# Machine-learning estimates for known or invented materials (not first-principles results)

Compound & Symmetry & Method & Remark & Maximum zone-center phonon frequency (no LO-TO splitting) [cm-1] \\
\hline
trigonal Mg₂ZnN₂ & P3₂21 & ML-r2SCANh & without LO-TO splitting & 688 \\